Estimates for ideal, clean interfaces

At the ML-estimated r²SCAN+rVV10 level, a film of fcc Pd (111) on orthorhombic K₂PtS₂ (001) (remark: this method failed a lab check: work of separation) shows an ideal work of separation of 0.58 J/m2.

According to ML-estimated r²SCAN+rVV10, a film of loellingite FeAs₂ (010) on trigonal BaSb₂O₆ (101̄1) has an ideal work of separation of 0.99 J/m2.

At the ML-estimated r²SCAN+rVV10 level, P-3m1 SiTe2(0001) on Im-3m Cs(110) shows an ideal work of separation of 0.92 J/m2.

According to ML-estimated r²SCAN+rVV10, a film of orthorhombic Sr₂Sn (001) on orthorhombic Bi₂SiO₅ (110) has an ideal work of separation of 1.92 J/m2.

According to ML-estimated r²SCAN+rVV10, a film of tetragonal AgLaOS (001) on half-Heusler NdPdBi (110) has an ideal work of separation of 1.57 J/m2.

According to ML-estimated r²SCAN+rVV10, a film of orthorhombic Cu₂SnTe₃ (010) on orthorhombic SiSe₂ (010) (remark: this method failed a lab check: work of separation) has an ideal work of separation of 0.19 J/m2.

At the ML-estimated r²SCAN+rVV10 level, a film of hexagonal WC (112̄0) on trigonal NiTe₂ (0001) shows an ideal work of separation of 1.8 J/m2.

At the ML-estimated r²SCAN+rVV10 level, Rh (001)/TiC (110) (rock salt type) (remark: this method has passed no lab check, and failed one on pairs that react) shows an ideal work of separation of 5.37 J/m2.

At the ML-estimated r²SCAN+rVV10 level, a film of orthorhombic PdSi (101) on orthorhombic SiSe₂ (010) (remark: this method failed a lab check: work of separation) shows an ideal work of separation of 0.56 J/m2.

At the ML-estimated r²SCAN+rVV10 level, a film of fcc Cu (111) on bcc Cs (100) shows an ideal work of separation of 0.78 J/m2.

According to ML-estimated r²SCAN+rVV10, a film of hexagonal Tc (101̄1) on orthorhombic BaI₂ (100) (remark: this method failed a lab check: work of separation) has an ideal work of separation of 1.03 J/m2.

According to ML-estimated r²SCAN+rVV10, a film of rock-salt HoS (100) on half-Heusler VFeSb (100) (remark: this method failed a lab check: work of separation) has an ideal work of separation of 1.75 J/m2.

According to ML-estimated r²SCAN+rVV10, a film of cubic TmAu (100) on Pu2C3-type Y₂C₃ (110) has an ideal work of separation of 2.64 J/m2.

According to ML-estimated r²SCAN+rVV10, a film of cubic NbO (100) on hexagonal Cd (0001) has an ideal work of separation of 1.98 J/m2.

At the ML-estimated r²SCAN+rVV10 level, a film of hexagonal NbN (101̄0) on 413 MAX phase AlTi₄N₃ (0001) shows an ideal work of separation of 4.97 J/m2.

According to ML-estimated r²SCAN+rVV10, Ag (111)/PtSi (210) (MnP type) (remark: this method has passed no lab check, and failed one on pairs that react) has an ideal work of separation of 1.96 J/m2.

According to ML-estimated r²SCAN+rVV10, a film of orthorhombic Co₂Si (100) on tetragonal Mn₂Au (001) has an ideal work of separation of 4.35 J/m2.

According to ML-estimated r²SCAN+rVV10, a film of hexagonal Li₃P (101̄0) on cubic PbS (111) has an ideal work of separation of 0.9 J/m2.

According to ML-estimated r²SCAN+rVV10, a film of rhombohedral KNdTe₂ (0001) on orthorhombic SrCaSn (100) has an ideal work of separation of 0.59 J/m2.

At the ML-estimated r²SCAN+rVV10 level, Pnma NiSi(011) on R-3m RbTmS2(10-11) (remark: this method failed a lab check: work of separation) shows an ideal work of separation of 1.01 J/m2.

According to ML-estimated r²SCAN+rVV10, a film of Chevrel-phase Mo₃Te₄ (101̄1) on cubic Ta₃Al₂C (100) has an ideal work of separation of 2.31 J/m2.

At the ML-estimated r²SCAN+rVV10 level, a film of cubic TiW (111) [bcc (111)] on L21 Co₂MnAl (110) shows an ideal work of separation of 4.18 J/m2.

At the ML-estimated r²SCAN+rVV10 level, a film of fcc Ag (100) on cubic InP (111)A (remark: this method failed a lab check: work of separation) shows an ideal work of separation of 1.5 J/m2.

According to ML-estimated r²SCAN+rVV10, a film of cubic PtAl (100) on tetragonal MoSi₂ (001) has an ideal work of separation of 2.72 J/m2.